Surrogate-model predictions

| Compound | Theory | Remark | Work of separation W_sep [J m⁻²] |
|---|---|---|---|
| B13C2 (01-12) (R-3m) deposited on Bi2GeO5 (110) (Cmc21) | ML-estimated r²SCAN+rVV10 | this method failed a lab check: work of separation | 1.92 |
| Fm-3m Cu(100) on I4/mcm Ta2Si(211) | ML-estimated r²SCAN+rVV10 | - | 3.86 |
| copper indium diselenide (110) (I-42d) deposited on platinum diphosphide (110) (Pa-3) | ML-estimated r²SCAN+rVV10 | - | 1.52 |
| aluminum fluoride (10−10) with a chromium (110) overlayer | ML-estimated r²SCAN+rVV10 | this method failed a lab check: a work of adhesion's change between two substrates | 0.92 |